Surrogate-model predictions

ML-predicted r2SCAN+rVV10 gives the ScS(100) [Fm-3m]/Y3TaO7(010) [C222_1] interface (remark: this method failed a lab check: work of separation) a work of separation of 0.91 J/m². ML-predicted r2SCAN+rVV10 gives the Ba3Nb2O8(0001) [R-3m]/K2PdCl6(111) [Fm-3m] interface a work of separation of 0.41 J/m². ML-predicted r2SCAN+rVV10 predicts that the Mg(10-10) [P6_3/mmc]/Ni2In3(10-10) [P-3m1] interface has a work of separation of 2.07 J/m². ML-predicted r2SCAN+rVV10 gives the NbAs(001) [I4_1md]/KBr(100) [Fm-3m] interface (remark: this method failed a lab check: work of separation) a work of separation of 0.61 J/m². ML-predicted r2SCAN+rVV10 predicts that the Hf2Si(101) [I4/mcm]/Ti3B4(001) [Immm] interface has a work of separation of 3.37 J/m². ML-predicted r2SCAN+rVV10 predicts that the CuTe(001) [Pmmn]/CaMoO4(101) [I4_1/a] interface (remark: this method failed a lab check: work of separation) has a work of separation of 0.3 J/m². ML-predicted r2SCAN+rVV10 predicts that the K(100) [Im-3m]/Nb3Si(100) [P4_2/n] interface has a work of separation of 0.92 J/m². ML-predicted r2SCAN+rVV10 gives a film of La(001) on WO2(111) (remark: this method has passed no lab check, and failed one on pairs that react) a work of separation of 2.42 J/m². ML-predicted r2SCAN+rVV10 predicts that P6/mmm LaCu2(0001) on Cmcm ZrSi2(021) has a work of separation of 2.85 J/m². ML-predicted r2SCAN+rVV10 gives Fm-3m TiN(100) on I4/mmm Ca2ZnN2(001) (remark: this method failed a lab check: work of separation) a work of separation of 0.79 J/m². ML-predicted r2SCAN+rVV10 predicts that a film of Be(0001) on C-terminated Ti3AlC(001) (remark: this method has passed no lab check, and failed one on pairs that react) has a work of separation of 2.99 J/m². ML-predicted r2SCAN+rVV10 gives Pm-3m NiAl(110) on Fd-3m LaPt2(110) a work of separation of 3.02 J/m². ML-predicted r2SCAN+rVV10 gives the TaSe3(001) [P2_1/m]/LaPd3(110) [Pm-3m] interface a work of separation of 1.8 J/m². ML-predicted r2SCAN+rVV10 gives the MgGeAs2(001) [I-42d]/SrF2(110) [Fm-3m] interface a work of separation of 0.48 J/m². ML-predicted r2SCAN+rVV10 predicts that the MoO2(101) [P4_2/mnm]/TeO3(0001) [R-3c] interface (remark: this method failed a lab check: work of separation) has a work of separation of 3.71 J/m². ML-predicted r2SCAN+rVV10 gives the Nb3B2(100) [P4/mbm]/Li2PdO2(011) [Immm] interface (remark: this method failed a lab check: work of separation) a work of separation of 2.2 J/m².